Learned estimates of DFT results (not simulated directly):

When intermetallic Pd2PtBi(110) surface [No. 225] is calculated with ML-r²SCAN, the surface energy σ is 0.79 J/m².

We ran ML-r²SCAN on intermetallic Co3Zn(111) surface [No. 221] and found that its surface energy σ is 1.92 J/m².

We ran ML-r2SCAN+rVV10 on CaP4Se7(10-12) surface [No. 164] and found that its surface energy σ is 0.30 J/m².

We ran ML-r²SCAN on a (20-21) slab of AgZn18Mo17Te36 (silver zinc molybdenum telluride) [No. 187] and found that its surface energy σ is 0.54 J/m².